Machine-learning estimates, not calculations

When Fm-3m TaN(100) on Pm-3m ScPt(111) is calculated with ML-predicted r2SCAN+rVV10, the interfacial work of separation is 2.12 J m⁻².
When the hexagonal NbN (10-10)/SrCN2 (11-20) interface is calculated with ML-predicted r2SCAN+rVV10 (remark: this method failed a lab check: work of separation), the interfacial work of separation is 0.93 J m⁻².
We ran ML-predicted r2SCAN+rVV10 on Pm-3m YPt3(100) on P6/mmm HfB2(10-11) and found that its interfacial work of separation is 4.58 J m⁻².
We ran ML-predicted r2SCAN+rVV10 on the InSe (0001) (P-6m2)/MgI2 (0001) interface and found that its interfacial work of separation is 0.22 J m⁻².
When the BaAl2O4 (0001)/InAs (100) interface is calculated with ML-predicted r2SCAN+rVV10, the interfacial work of separation is 1.12 J m⁻².
When the MgO (100)/YPtSb (100) interface is calculated with ML-predicted r2SCAN+rVV10, the interfacial work of separation is 0.68 J m⁻².
When R-3m PdCoO2(01-15) on Pm-3n Nb3Sn(111) is calculated with ML-predicted r2SCAN+rVV10, the interfacial work of separation is 4.17 J m⁻².
We ran ML-predicted r2SCAN+rVV10 on the CoGe (100)/Fe2B (001) interface and found that its interfacial work of separation is 3.65 J m⁻².
When the Cu3Ge (100)/La2O2Te (101) interface is calculated with ML-predicted r2SCAN+rVV10 (remark: this method failed a lab check: work of separation), the interfacial work of separation is 0.72 J m⁻².
When the HfSe2 (0001)/In2Ge2O7 (010) interface is calculated with ML-predicted r2SCAN+rVV10, the interfacial work of separation is 0.39 J m⁻².
When P63/mmc MgMoN2(0001) on I4/mcm Ba3SiO5(110) is calculated with ML-predicted r2SCAN+rVV10, the interfacial work of separation is 1.96 J m⁻².
When the TaNi2 (112)/Pt (111) interface is calculated with ML-predicted r2SCAN+rVV10, the interfacial work of separation is 5.5 J m⁻².
We ran ML-predicted r2SCAN+rVV10 on the LaRh (010)/Ru5Si3 (100) interface and found that its interfacial work of separation is 2.93 J m⁻².
When the ThN (111)/Pd3S (111) interface is calculated with ML-predicted r2SCAN+rVV10, the interfacial work of separation is 4.36 J m⁻².
We ran ML-predicted r2SCAN+rVV10 on the CrB4 (001)/NbGa3 (101) interface and found that its interfacial work of separation is 3.68 J m⁻².
When the TiRe (110)/SrNb4O6 (001) interface is calculated with ML-predicted r2SCAN+rVV10, the interfacial work of separation is 1.95 J m⁻².
When the Bi (0001)/RbNdO2 (10-14) interface is calculated with ML-predicted r2SCAN+rVV10 (remark: this method failed a lab check: work of separation), the interfacial work of separation is 0.39 J m⁻².
We ran ML-predicted r2SCAN+rVV10 on the Pt (111)/Co2MnSi (211) interface and found that its interfacial work of separation is 4.36 J m⁻².
We ran ML-predicted r2SCAN+rVV10 on the TbZn (100)/hexagonal BN (0001) interface (remark: this method failed a lab check: work of separation) and found that its interfacial work of separation is 0.9 J m⁻².
We ran ML-predicted r2SCAN+rVV10 on the Pt3Si (110)/ZrIr3 (111) interface and found that its interfacial work of separation is 4.74 J m⁻².
When the Cu (100)/Rh2O3 (100) interface is calculated with ML-predicted r2SCAN+rVV10 (remark: this method failed a lab check: work of separation), the interfacial work of separation is 2.46 J m⁻².
We ran ML-predicted r2SCAN+rVV10 on BeAl2O4 (100) covered by Hf (0001) (remark: this method failed a lab check: a work of adhesion's change between two substrates) and found that its interfacial work of separation is 2.17 J m⁻².
When the Cu3Al (100)/Li (100) interface is calculated with ML-predicted r2SCAN+rVV10, the interfacial work of separation is 1.76 J m⁻².
When the hexagonal CdS (0001)A/MgTe (11-20) interface is calculated with ML-predicted r2SCAN+rVV10, the interfacial work of separation is 0.36 J m⁻².
We ran ML-predicted r2SCAN+rVV10 on P21/c Pd7Se2(001) on I-42m Cu2CdSnS4(001) (remark: this method failed a lab check: work of separation) and found that its interfacial work of separation is 1.25 J m⁻².
We ran ML-predicted r2SCAN+rVV10 on Pm-3n Mo3Ge(100) on P-3m1 Pd3P2S8(0001) (remark: this method failed a lab check: work of separation) and found that its interfacial work of separation is 2.14 J m⁻².
We ran ML-predicted r2SCAN+rVV10 on the HoHg (111)/WC (10-10) interface and found that its interfacial work of separation is 3.21 J m⁻².
When the ZnF2 (110)/BaF2 (110) interface is calculated with ML-predicted r2SCAN+rVV10, the interfacial work of separation is 0.53 J m⁻².
When Pnma IrGe(011) on Cmcm TaB(111) is calculated with ML-predicted r2SCAN+rVV10, the interfacial work of separation is 3.77 J m⁻².
We ran ML-predicted r2SCAN+rVV10 on the CuFeO2 (01-12)/ZnTe (100) interface and found that its interfacial work of separation is 0.75 J m⁻².
We ran ML-predicted r2SCAN+rVV10 on the SrHg (111)/AlB2 (0001) interface and found that its interfacial work of separation is 1.96 J m⁻².
When the SrNb4O6 (001)/AuSn4 (010) interface is calculated with ML-predicted r2SCAN+rVV10, the interfacial work of separation is 0.97 J m⁻².